Estimates from a network trained on simulations for real and hypothetical materials (not calculations):

According to ML-r²SCAN, Ba3SrTa4Nb12O44 (I4/mmm) (T = 300 K) has an isotopically pure lattice thermal conductivity of 3.11 W/(m K).
At the ML-r²SCAN level, Si5As2 (P-1) (T = 300 K) shows an isotopically pure lattice thermal conductivity of 29.0 W/(m K).
According to ML-r2SCAN+rVV10, CdSiSb2 (I-42d) (T = 300 K) has an isotopically pure lattice thermal conductivity of 6.0 W/(m K).
According to ML-r²SCAN, BaRa2Y6O12 (P-6) (T = 300 K) has an isotopically pure lattice thermal conductivity of 3.06 W/(m K).
According to ML-r²SCAN, Sr3Sn4GeTeSe7 (I4mm) (T = 300 K) has an isotopically pure lattice thermal conductivity of 0.94 W/(m K).
At the ML-r²SCAN level, HgCd2O3 (R-3m) (T = 300 K) shows an isotopically pure lattice thermal conductivity of 5.9 W/(m K).
At the ML-r2SCAN+rVV10 level, CaY2Sc7Bi7Te25 (Pnma) (T = 300 K) shows an isotopically pure lattice thermal conductivity of 0.67 W/(m K).
According to ML-r²SCAN, La2WO5(O2) (Pnma) (T = 300 K) has an isotopically pure lattice thermal conductivity of 1.96 W/(m K).
At the ML-r2SCAN+rVV10 level, AcCdO4 (C2/c) shows a mean lattice thermal conductivity with one isotope of each element at 300 K by the Boltzmann equation in r2SCAN of 3.9 W/(m K).
According to ML-r²SCAN, Li2Zn3Sn3P4Se4 (P-4) (temperature: 300) has a mean lattice thermal conductivity with one isotope of each element at 300 K by the Boltzmann equation in r2SCAN of 11.2 W/(m K).
According to ML-r²SCAN, Cd2GeSiP4 (I-4) (T = 300 K) has an isotopically pure lattice thermal conductivity of 13.1 W/(m K).
At the ML-r²SCAN level, yttrium tantalate (YTaO4) (P-1) shows a mean lattice thermal conductivity with one isotope of each element at 300 K by the Boltzmann equation in r2SCAN of 5.1 W/(m K).
At the ML-r²SCAN level, CdAl2SiN4 (Pm) (T = 300 K) shows an isotopically pure lattice thermal conductivity of 50 W/(m K).
At the ML-r2SCAN+rVV10 level, RbLaSe2 (R-3m) (at 300 K) shows an isotopically pure lattice thermal conductivity of 3.17 W/(m K).
According to ML-r2SCAN+rVV10, MgZn3Te8 (R-3) (temperature: 300) has a mean lattice thermal conductivity with one isotope of each element at 300 K by the Boltzmann equation in r2SCAN of 0.98 W/(m K).
According to ML-r2SCAN+rVV10, KPrS2 (R-3m) (T = 300 K) has an isotopically pure lattice thermal conductivity of 4.4 W/(m K).